Estimates for ideal, clean interfaces

ML-estimated r2SCAN+rVV10 gives the BaF2 (111)–Pt3Sn (111) interface (remark: this method failed a lab check: a work of adhesion's change between two substrates) a work of separation of 0.5 J/m². ML-estimated r2SCAN+rVV10 gives a ScPtSb (110) [F-43m]/MgF2 (110) [P42/mnm] stack a work of separation of 1.2 J/m². ML-estimated r2SCAN+rVV10 gives a HgPo (110) [Fm-3m]/RbI (110) [Fm-3m] stack (remark: this method failed a lab check: work of separation) a work of separation of 0.3 J/m². ML-estimated r2SCAN+rVV10 gives a TiSi (110) [Pnma]/YAg (100) [Pm-3m] stack a work of separation of 2.9 J/m². ML-estimated r2SCAN+rVV10 predicts that a HfSi (001) [Pnma]/MgTe (10-10) [P63mc] stack (remark: this method failed a lab check: work of separation) has a work of separation of 0.9 J/m². ML-estimated r2SCAN+rVV10 gives Fdd2 Y3Ge5(010) on P63/mmc TiSe(10-10) a work of separation of 1.1 J/m². ML-estimated r2SCAN+rVV10 predicts that a Si (111) [Fd-3m]/Bi2Te2S (0001) [R-3m] stack has a work of separation of 0.8 J/m². ML-estimated r2SCAN+rVV10 gives Cmcm AgCuS(001) on R-3m RbTmS2(0001) a work of separation of 0.6 J/m². ML-estimated r2SCAN+rVV10 predicts that Pnma Ni2Ge(001) on I4/mmm K2HgO2(110) (remark: this method failed a lab check: work of separation) has a work of separation of 1.3 J/m². ML-estimated r2SCAN+rVV10 predicts that a CdF2 (111) [Fm-3m]/WS2 (0001) [P63/mmc] stack has a work of separation of 0.3 J/m². ML-estimated r2SCAN+rVV10 gives a Re (10-10) [P63/mmc]/NiGe (001) [Pnma] stack a work of separation of 3.5 J/m². ML-estimated r2SCAN+rVV10 gives a ScGe2 (010) [Cmcm]/Pt2Si (100) [I4/mmm] stack a work of separation of 3 J/m². ML-estimated r2SCAN+rVV10 gives a MoO2 (100) [P42/mnm]/TiGe2 (111) [Fddd] stack a work of separation of 1.3 J/m². ML-estimated r2SCAN+rVV10 predicts that I41md NbAs(001) on R3m Ga3PO7(11-20) (remark: this method failed a lab check: work of separation) has a work of separation of 3.5 J/m². ML-estimated r2SCAN+rVV10 predicts that a TiSe (10-10) [P63/mmc]/Pa (101) [I4/mmm] stack has a work of separation of 2.5 J/m². ML-estimated r2SCAN+rVV10 predicts that a Ta2N (0001) [P-31m]/Pt2B (0001) [P63/mmc] stack has a work of separation of 6 J/m². ML-estimated r2SCAN+rVV10 predicts that a Cs2PtCl6 (111) [Fm-3m]/HfS2 (0001) [P-3m1] stack has a work of separation of 0.2 J/m². ML-estimated r2SCAN+rVV10 gives a PdSi (011) [Pnma]/Nb3Sn (110) [Pm-3n] stack a work of separation of 4.1 J/m². ML-estimated r2SCAN+rVV10 predicts that I23 Bi12SiO20(100) on Pnma BaBr2(100) has a work of separation of 0.6 J/m². ML-estimated r2SCAN+rVV10 predicts that the C54-type TiSi2 (001)–Ta (110) interface (remark: this method has passed no lab check, and failed one on pairs that react) has a work of separation of 4.7 J/m². ML-estimated r2SCAN+rVV10 predicts that a Ni (100) [Fm-3m]/PbF4 (001) [I4/mmm] stack (remark: this method failed a lab check: work of separation) has a work of separation of 2.6 J/m². ML-estimated r2SCAN+rVV10 gives Im-3m Mo(111) on Im-3m Na(111) a work of separation of 1.5 J/m². ML-estimated r2SCAN+rVV10 gives a ThN (111) [Fm-3m]/CuAlS2 (110) [I-42d] stack (remark: this method failed a lab check: work of separation) a work of separation of 2.1 J/m². ML-estimated r2SCAN+rVV10 gives a NdPt2 (110) [Fd-3m]/Ta3B2 (110) [P4/mbm] stack a work of separation of 4.2 J/m².